Estimated by a model fitted to DFT

ML-estimated r²SCAN+rVV10 predicts that a cubic ScRh3(111)/cubic platinum(111) junction has a work of separation of 4.88 J/m².
ML-estimated r²SCAN+rVV10 predicts that a cubic indium monotelluride (100)/tetragonal barium orthoplumbate (001) junction (remark: this method failed a lab check: work of separation) has a work of separation of 1.12 J/m².
ML-estimated r²SCAN+rVV10 predicts that a cubic iridium triarsenide (110)/cubic barium zirconate (110) junction has a work of separation of 1.13 J/m².
ML-estimated r²SCAN+rVV10 gives a hexagonal zinc oxide (11-20)/rhombohedral ferric oxide (01-12) junction a work of separation of 2.46 J/m².
ML-estimated r²SCAN+rVV10 predicts that an orthorhombic YGe3(010)/tetragonal barium tungstate (001) junction (remark: this method failed a lab check: work of separation) has a work of separation of 1.23 J/m².
ML-estimated r²SCAN+rVV10 gives Immm Ti3B4(001) on F-43m GaSb(110) (remark: this method failed a lab check: work of separation) a work of separation of 2.15 J/m².
ML-estimated r²SCAN+rVV10 predicts that a tetragonal titanium hydride (112)/tetragonal Mg2NF(001) junction (remark: this method failed a lab check: work of separation) has a work of separation of 1.77 J/m².
ML-estimated r²SCAN+rVV10 predicts that a hexagonal cobalt(10-10)/tetragonal Nb4N5(100) junction has a work of separation of 2.55 J/m².